Estimates from a network trained on simulations for real and hypothetical materials (not simulated directly).

We ran ML-r²SCAN+rVV10 on a neutral S vacancy in Al6SiSn2S3 (space group P42/mcm) (S-rich) and found that its E_f is 3.68 eV.
We ran ML-r²SCAN on a neutral V vacancy in HfVSi (space group P4/nmm) (V-rich) and found that its E_f is 3.00 eV.
We ran ML-r²SCAN on the neutral Te vacancy (V_Te) in Ag3BiTe3 (space group P2_13) (Te-rich limit) and found that its E_f is 1.46 eV.
When the neutral Zn vacancy (V_Zn) in Ni2Zn3P (space group Fd-3m) (Zn-rich limit) is calculated with ML-r²SCAN, the E_f is 0.80 eV.
We ran ML-r²SCAN+rVV10 on the neutral As vacancy (V_As) in Sr3B2As4 (space group Pm-3m) (As-rich limit) and found that its E_f is 3.09 eV.
When the neutral Y vacancy (V_Y) in Y3PaO7 (space group Cmcm) (Y-rich limit) is calculated with ML-r²SCAN, the E_f is 13.15 eV.
When a neutral Ir vacancy in Mg4NiIr (space group P4/mmm) (Ir-rich) is calculated with ML-r²SCAN, the E_f is 1.61 eV.
When the neutral O vacancy (V_O) in Ca5Si3O11 (space group C2/m) (O-rich limit) is calculated with ML-HSE, the E_f is 5.76 eV.
When the neutral Ba vacancy (V_Ba) in BaFeGeH (space group P4/nmm) (Ba-rich limit) is calculated with ML-r²SCAN, the E_f is 3.41 eV.
We ran ML-r²SCAN on the neutral Ta vacancy (V_Ta) in MgTa2O6 (space group Pnma) (Ta-rich limit) and found that its E_f is 15.97 eV.
We ran ML-HSE on a neutral Y vacancy in Y2IrGe2 (space group C2/m) (Y-rich) and found that its E_f is 3.74 eV.
When the neutral S vacancy (V_S) in Ag2S (space group P4_32_12) (S-rich limit) is calculated with ML-r²SCAN, the E_f is 1.59 eV.
When the neutral Sn vacancy (V_Sn) in Na3CuSnSe4 (space group P2_1/c) (Sn-rich limit) is calculated with ML-r²SCAN, the E_f is 2.59 eV.
We ran ML-r²SCAN on a neutral C vacancy in LaRh2Bi2C (space group I4/mmm) (C-rich) and found that its E_f is -0.24 eV.
We ran ML-r²SCAN on the neutral Zn vacancy (V_Zn) in ZnAl2SnO6 (space group P-1) (Zn-rich limit) and found that its E_f is 6.52 eV.
When a neutral Li vacancy in Li5Y15Te6As9 (space group P-3m1) (Li-rich) is calculated with ML-r²SCAN, the E_f is 0.61 eV.
We ran ML-r²SCAN on a neutral Zr vacancy in Sr4Zr3O10 (space group Pbca) (Zr-rich) and found that its E_f is 15.70 eV.
We ran ML-r²SCAN on the neutral Sc vacancy (V_Sc) in SrScZn4 (space group P6/mmm) (Sc-rich limit) and found that its E_f is 2.75 eV.
We ran ML-r²SCAN+rVV10 on the neutral Te vacancy (V_Te) in KSnSbTe3 (space group P2_1/m) (Te-rich limit) and found that its E_f is 1.68 eV.
We ran ML-r²SCAN on the neutral Fe vacancy (V_Fe) in Ta6Fe10CoW3 (space group Cmcm) (Fe-rich limit) and found that its E_f is 2.03 eV.
When the neutral N vacancy (V_N) in Ca2TaNbN4 (space group P2/m) (N-rich limit) is calculated with ML-r²SCAN, the E_f is 3.19 eV.
When a neutral Se vacancy in Ba2GeSe4 (space group Pbam) (Se-rich) is calculated with ML-r²SCAN, the E_f is 1.21 eV.
We ran ML-r²SCAN on the neutral O vacancy (V_O) in Li2RuO3 (space group C2/m) (O-rich limit) and found that its E_f is 3.72 eV.
When the neutral Sb vacancy (V_Sb) in Sr5Sb4 (space group Cmce) (Sb-rich limit) is calculated with ML-r²SCAN+rVV10, the E_f is 2.21 eV.
When the neutral Te vacancy (V_Te) in Sn4Te3Se (space group R3m) (Te-rich limit) is calculated with ML-r²SCAN+rVV10, the E_f is 2.00 eV.
When the neutral Tm vacancy (V_Tm) in Tm3CoSi3 (space group C2/m) (Tm-rich limit) is calculated with ML-r²SCAN, the E_f is 3.38 eV.
We ran ML-r²SCAN on the neutral Al vacancy (V_Al) in Ba5Al4 (space group P6_3/mcm) (Al-rich limit) and found that its E_f is 1.00 eV.
We ran ML-r²SCAN on the neutral Ta vacancy (V_Ta) in Ag3TaSe4 (space group Pmn2_1) (Ta-rich limit) and found that its E_f is 5.09 eV.
We ran ML-r²SCAN on the neutral S vacancy (V_S) in MnAs2S4 (space group P1) (S-rich limit) and found that its E_f is 1.06 eV.
We ran ML-r²SCAN on the neutral Sc vacancy (V_Sc) in Sc5Sb3S (space group P6_3/mcm) (Sc-rich limit) and found that its E_f is 1.29 eV.
When a neutral W vacancy in YTaW2 (space group Pnma) (W-rich) is calculated with ML-r²SCAN, the E_f is 2.68 eV.
When the neutral N vacancy (V_N) in Ca2Fe2TaN5 (space group Pnma) (N-rich limit) is calculated with ML-r²SCAN, the E_f is 1.54 eV.